Machine-learning estimates, not calculations

Calculations on a complex of W on the Hf site and W in place of one Hf atom in o-HfO2 (Pca21) with surrogate HSE06 (remark: shallow levels aren't counted) yield a transition level above valence band (-1/-2) of 4.82 eV.

With surrogate HSE06, we obtain for substitutional C on the Ge sublattice next to a Co atom occupying a Ge site in zinc-blende SiGe (an ordered alloy) a binding energy (positive if they attract) (Fermi level at mid-gap) of 0.16 eV.

Calculations on interstitial Cl as a nearest neighbour of Na at an interstitial site in diamond cubic Si with estimated HSE06 yield a binding energy (positive if they attract) (Cl_i(0) + Na_i(+1) + e⁻ → Cl_i–Na_i(0)) of 0.6 eV.

Calculations on a complex of a C_O substitution and W substituting for Zr in monoclinic ZrO2 (P21/c) with estimated HSE06 yield a binding energy, neutral complex from neutral partners of 3.4 eV.

With ML-estimated HSE06, we obtain for a single P atom replacing Si as a nearest neighbour of Cl at an interstitial site in 4H-SiC a pair binding energy at total charge 0 of 0.67 eV.

Calculations on the nearest-neighbour configuration of the N_i defect and W substituting for Al in wurtzite AlN (P63mc) with ML-HSE06 (remark: shallow levels aren't counted) yield a ε(-1/-2) above the valence band maximum of 4.6 eV.

With surrogate HSE06, we obtain for the Cu_Ga-Zr_In pair in In0.5Ga0.5As, with In and Ga in alternate (001) planes (the real alloy is mostly random) a complex binding energy for total charge 0 of 0.34 eV.

Calculations on interstitial boron diffusion in C (Fd-3m) (diamond-cubic, charge +3) with estimated r2SCAN yield a long-range migration barrier of 1.43 eV.

Calculations on interstitially diffusing Ca carrying total charge +2 in BN (zinc-blende) with estimated r2SCAN yield a migration barrier of 2.02 eV.

Calculations on the Zr interstitial with charge 0 in zinc-blende ZnTe with surrogate HSE06 yield a migration barrier of 1.42 eV.

With ML-predicted HSE06, we obtain for Ti occupying one Al site paired with P at a site normally held by O at nearest-neighbour distance in θ-Al2O3 (C2/m) a binding energy at E_F = mid-gap of 1.46 eV.

With ML-estimated HSE06, we obtain for Mg on Sn's site next to Ti on Sn's site in rutile SnO2 (P42/mnm) a binding energy in the neutral charge state of 0.7 eV.